Output of a DFT surrogate for materials that may not exist (not first-principles results):

compound, symmetry, method, SOC-induced conduction-band spin splitting [meV]
C12H23Fe2Cu, Cmc21, ML-r2SCAN+SOC, 0.3
Cs₄Ca₃O₅, "F4̄3m, No. 216", ML-r2SCAN+SOC, 0.0
C₁₃H₁₅NO₄Bi, "P4/mmm, No. 123", ML-r2SCAN+SOC, 0.0
Na₄ScF₇, "C2/m, No. 12", ML-r2SCAN+SOC, 0.0
KAg(CN)2, C2/c, ML-r2SCAN+SOC, 0.0
Tl₃ScDy₂Se₆, "C2/m, No. 12", ML-r2SCAN+SOC, 0.0
calcium pyrophosphate, "P1̄, No. 2", ML-r2SCAN+SOC, 0.0
Ba₃Sc₂H₆O₃, "P3m1, No. 156", ML-r2SCAN+SOC, 0.1
Cs3Tl3PtO8, R-3m, ML-r2SCAN+SOC, 0.0
lithium indium molybdate, "C2/c, No. 15", ML-r2SCAN+SOC, 0.0
La3AsSe3, P2/c, ML-r2SCAN+SOC, 0.0
GeV₂O₆, "Pnna, No. 52", ML-r2SCAN+SOC, 0.0